Formula & Space group & Case & Theory & Remark & IP [eV] \\
\hline
CaIn$_2$As$_2$ & No. 166 & (10-14) slab, from the bulk band edges & ML-r2SCAN+rVV10 & - & 3.33 \\
MgF$_2$ (magnesium fluoride) & No. 60 & (110) slab, from the bulk band edges & ML-DFT (r2SCAN) & - & 9.65 \\
Ba3Y2Ge3O12 & Ia-3d & (110) surface, from the bulk band edges & ML-DFT (r2SCAN) & - & 5.59 \\
Sb$_2$SiO$_5$ & No. 14 & (111) slab, from the bulk band edges & ML-hybrid DFT (HSE06) & - & 6.79 \\
Cs$_3$NaW$_2$O$_8$ & No. 164 & (11-20) slab, from the bulk band edges & ML-hybrid DFT (HSE06) & - & 7.70 \\
Ca$_4$Bi$_2$O & No. 107 & (110) slab, from the bulk band edges & ML-r2SCAN+rVV10 & - & 2.72 \\
CoMn$_2$SiO$_4$ & No. 8 & (31-2) slab, from the bulk band edges & ML-r2SCAN+U & - & 4.50 \\
brannerite-type UTi$_2$O$_6$ & - & (201) slab, from the bulk band edges & ML-r2SCAN+U & - & 5.43 \\
Ba$_3$GaSb$_3$ & No. 64 & (100) slab, from the bulk band edges & ML-r2SCAN+rVV10 & - & 3.43 \\
RhGeSbO6 & P-31c & (3-1-21) surface, from the bulk band edges & ML-DFT (r2SCAN) & - & 6.83 \\
Mo$_2$SiO$_5$ & No. 14 & (100) slab, from the bulk band edges & ML-hybrid DFT (HSE06) & - & 5.66 \\
Cr$_3$Si$_6$Ge$_2$MoO$_{28}$ & No. 11 & (100) slab, from the bulk band edges & ML-DFT (r2SCAN) & - & 8.22 \\
Zr$_2$Ni$_2$InSb & No. 122 & (101) slab, from the bulk band edges & ML-hybrid DFT (HSE06) & - & 4.29 \\
Ba$_3$Ag$_2$Fe$_2$O$_5$S$_2$ & No. 139 & (112) slab, from the bulk band edges & ML-DFT (r2SCAN) & - & 3.93 \\
RaSr$_5$O$_6$ & No. 12 & (201) slab, from the bulk band edges & ML-DFT (r2SCAN) & - & 3.56 \\
SrSO$_4$ (strontium sulfate) & No. 62 & (001) slab, from the bulk band edges & ML-DFT (r2SCAN) & - & 7.85 \\
LiGeS$_2$ & No. 2 & (001) slab, from the bulk band edges & ML-hybrid DFT (HSE06) & - & 5.66 \\
K2InGaTe4 & I-42m & (102) surface, from the bulk band edges & ML-hybrid DFT (HSE06) & - & 5.00 \\
Cs3NaW2S8 & P-3m1 & (0001) surface, from the bulk band edges & ML-r2SCAN+rVV10 & - & 5.24 \\
double perovskite strontium yttrium ruthenate & - & (100) slab, from the bulk band edges & ML-hybrid DFT (HSE06) & - & 6.23 \\
HfZr2N4 & I-42d & (101) surface, from the bulk band edges & ML-hybrid DFT (HSE06) & - & 4.58 \\
ZnTa$_2$N$_4$ & No. 186 & (10-10) slab, from the bulk band edges & ML-DFT (r2SCAN) & - & 5.39 \\
TiMnO$_3$ & No. 148 & (0001) slab, from the bulk band edges & ML-r2SCAN+U & - & 4.54 \\
SrAgOF & P4/nmm & (101) surface, from the bulk band edges & ML-DFT (r2SCAN) & - & 4.25 \\
tetragonal AgTm₂InSe₄(101) & I4̄2m, tetragonal & from the bulk band edges & ML-r2SCAN+rVV10 & 4f levels left out & 4.88 \\
LaGaF$_6$ & No. 148 & (10-14) slab, from the bulk band edges & ML-r2SCAN+U & - & 10.28 \\
AuScSnTe$_3$ & No. 11 & (11-2) slab, from the bulk band edges & ML-hybrid DFT (HSE06) & - & 4.83 \\
Mg5SSe4 & I-4m2 & (101) surface, from the bulk band edges & ML-r2SCAN+rVV10 & - & 6.37 \\
K$_2$Rb$_6$Na$_4$Mg$_2$ZnBi$_6$ & No. 1 & (110) slab, from the bulk band edges & ML-r2SCAN+rVV10 & - & 2.54 \\
TlMnO$_2$ & No. 2 & (010) slab, from the bulk band edges & ML-hybrid DFT (HSE06) & - & 4.49 \\
K$_3$V$_3$Hg$_3$Bi$_2$O$_{15}$ & No. 63 & (010) slab, from the bulk band edges & ML-hybrid DFT (HSE06) & - & 6.19 \\
SrTa$_2$As$_2$O$_9$ & No. 166 & (10-17) slab, from the bulk band edges & ML-hybrid DFT (HSE06) & - & 7.53 \\